Approximate values: calculated results with some random noise added.

Here the CBM of ZrSeS relative to Mo0.5W0.5Se2 for ZrSeS on Mo0.5W0.5Se2 is given by approximate r²SCAN+rVV10 with HSE06 band edges as about -1.26 eV.
Turning to an InOBr/MgCl2 heterobilayer, the approximate r²SCAN+rVV10 with HSE06 band edges CBM of InOBr relative to MgCl2 amounts to about -3.08 eV.
For a Mo0.25W0.75S2/MoTe2 heterobilayer, the CBM of Mo0.25W0.75S2 relative to MoTe2 expected from approximate r²SCAN+rVV10 with HSE06 band edges is about -0.3 eV.
The approximate r²SCAN+rVV10 with HSE06 band edges functional places the CBM of BiOI relative to PtSe2 for BiOI on PtSe2 at -0.64 eV.
Density functional theory with approximate r²SCAN+rVV10 with HSE06 band edges puts the CBM of SnS2 relative to ZrNCl for SnS2 on ZrNCl at -1.06 eV.
With the approximate r²SCAN+rVV10 with HSE06 band edges functional, the CBM of WSeTe relative to PtSeTe for a WSeTe/PtSeTe heterobilayer works out to about 0.3 eV.
For a WSeS/MoTeS heterobilayer, approximate r²SCAN+rVV10 with HSE06 band edges gives the CBM of WSeS relative to MoTeS as about 0.62 eV.
Approximate r²SCAN+rVV10 with HSE06 band edges predicts the CBM of WSeS relative to ZrSSe for a WSeS/ZrSSe heterobilayer to be 1.3 eV.
For a WSSe/HfS2 heterobilayer, the CBM of WSSe relative to HfS2 expected from approximate r²SCAN+rVV10 with HSE06 band edges is about 1.3 eV.
The approximate r²SCAN+rVV10 with HSE06 band edges CBM of MoTeS relative to HfSe2 for MoTeS on HfSe2 is about 0.11 eV.
